Estimates, from a fitted model

# ML-estimated E_g [electronvolts]; ML-estimated Debye temperature θ_D [K]; ML-estimated hardness [HV]; ML-estimated thermal conductivity κ [W/mK]
Cr3Ca2Zn3F8 | 2.45 387 420 2.25
La2Zr0.85Hf0.15S5 | 1.83 303 330 1.29
V4.95Nb0.05S6 | 0.24 442 530 3.56
In1.85Tl0.43Se2.57 | 1.41 169 140 0.67
Zn3IrSe7 | 1.23 231 250 1.57
Cs3AgS2 | 2.76 118 66 0.62
SrPd(IO3)4 | 1.91 229 260 1.31
SrFe4SiO8 | 1.97 434 673 2.70
Na6Ta2SiCu4O14 | 2.31 402 539 2.16
Ag3TeBr | 0.79 137 54 0.274
Pnma Lu2SnS4 | 1.94 244 270 1.37
As2Cu2Gd4O13Sr2 | 2.77 376 698 1.81
Ir0.67O1.5S0.5 | 2.37 349 1200 9.9
AgBiMgSe3 | 0.77 191 110 0.449
CdTeBr | 2.17 148 80 0.63
RbPbGeSe3H | 1.76 146 120 0.51
Rb3Nb2AsS11 | 2.04 204 130 0.89
Cu2.95AsO0.2S3.8 | 1.30 325 290 2.30
Zn0.992Pd0.008S | 3.58 339 200 18.7
Y0.71Al0.29N | 2.77 531 1400 4.16
K2Gd2Sn3O10 | 4.09 469 774 3.45
Cs2P2S6 | 3.03 144 90 0.99
EuCs3Br6 | 2.58 106 74 0.72
P-3 K2Sn(NdS3)2 | 2.41 226 220 1.00
Mg2Si0.29Ge0.71 | 0.71 498 538 3.88
Mg5B3O9H | 6.57 713 800 4.67
KTbGeSe4 | 2.19 182 200 1.01
P2_1/c ZnH8C2P0.6S1.4O6 | 5.15 333 110 0.92
Eu5Fe3O12 | 2.44 390 800 4.62
RhSbSe4 | 0.91 210 200 2.73
Li3Al0.95In0.05P2 | 2.57 541 539 4.66
Dy4C4O11 | 5.45 416 503 2.46